Estimated by a model fitted to DFT

According to ML-HSE06, a complex of interstitial Mn and the C-on-Al substitution at nearest-neighbour separation in α-Al2O3 (remark: shallow levels aren't counted) has a transition level above valence band (+2/+1) of 3.75 eV.

According to ML-predicted HSE06, a niobium atom occupying a tin site beside substitutional aluminum on the tin sublattice in alpha-SnO has a binding energy for Al_Sn(-1) + Nb_Sn(+1) → Al_Sn–Nb_Sn(0) of 0.28 eV.

At the ML-estimated HSE06 level, the Si_Ge-Cl_i complex in hexagonal GeO2 shows a E_B (neutral) of 0.21 eV.

At the ML-estimated r2SCAN level, diffusing Zr interstitials, q = +2 in rhombohedral LaAlO3 shows a rate-limiting migration barrier of 1.68 eV.

According to surrogate HSE06, the 1NN complex of interstitial N with one Ba atom in place of a host Hf atom in m-HfO2 (remark: shallow levels aren't counted) has a +1/0 ionization level above the VBM of 1.65 eV.

At the ML-HSE06 level, Ba at a Zn site next to Be replacing an In atom in InGaZnO4 (P2/m) (an ordered alloy) shows a binding energy (positive if they attract) (between neutral defects) of 1.04 eV.

According to ML-HSE06, interstitial H next to interstitial N in diamond has a pair binding energy for a Fermi level at the conduction band's bottom of 0.93 eV.

At the ML-HSE06 level, Al on Y's site next to Sc on Y's site in cubic Y2O3 shows a binding energy (positive if they attract) (between neutral defects) of 0.17 eV.